Machine-learning estimates for real and hypothetical materials (not calculations)

When the neutral point defect V_Ti in tetragonal Ti3Ir in P4/mmm (Ti-rich) is calculated with ML-r²SCAN, the ΔEf is 1.89 eV.
We ran ML-HSE06 on the point defect P_C in diamond (carbon) (remark: further charges may be stable) and found that its charge-state transition level (0/+) referenced to the VBM is 4.39 eV.
We ran ML-r2SCAN with HSE06 band edges on the point defect La_Ca in rhombohedral CaMg(GeO3)2 in R-3 (in the growth that favours it most) (remark: further charges may be stable) and found that its defect formation enthalpy with the Fermi energy at midgap is -0.24 eV.
We ran ML-r2SCAN+rVV10 on orthorhombic Tl3Ac2BiS6 in Pmna and found that its bulk modulus is 44.8 GPa.